Learned estimates of DFT results for known or invented materials (not simulated directly):

* ordered AlAs0.5P0.5 (space group Pna21): ML-DFT-r2SCAN direction-averaged phonon thermal conductivity of the isotopically pure crystal at 300 K from the Boltzmann transport equation with r2SCAN 48 W m⁻¹ K⁻¹
* PrTiOSe2 (space group C2/m), temp. 300 K: ML-DFT-r2SCAN isotopically pure κ_ph 4 W m⁻¹ K⁻¹
* SrLa2MnO6 (space group Pmmn), temp. 300 K: ML-r2SCAN+U isotopically pure κ_ph 2.6 W m⁻¹ K⁻¹
* Y3Al3Tl2O12 (space group P-43m), temperature: 300: ML-DFT-r2SCAN direction-averaged phonon thermal conductivity of the isotopically pure crystal at 300 K from the Boltzmann transport equation with r2SCAN 4 W m⁻¹ K⁻¹
* AcMg2TaN4 (space group P3121), temperature: 300: ML-DFT-r2SCAN direction-averaged phonon thermal conductivity of the isotopically pure crystal at 300 K from the Boltzmann transport equation with r2SCAN 3 W m⁻¹ K⁻¹
* NbSb3Te4MoN (space group I-42m): ML-r2SCAN+rVV10 direction-averaged phonon thermal conductivity of the isotopically pure crystal at 300 K from the Boltzmann transport equation with r2SCAN 5 W m⁻¹ K⁻¹
* NaZnN (space group P4/nmm): ML-DFT-r2SCAN direction-averaged phonon thermal conductivity of the isotopically pure crystal at 300 K from the Boltzmann transport equation with r2SCAN 7 W m⁻¹ K⁻¹
* Bi5InS8 (space group I-4), temp. 300 K: ML-DFT-r2SCAN isotopically pure κ_ph 0.6 W m⁻¹ K⁻¹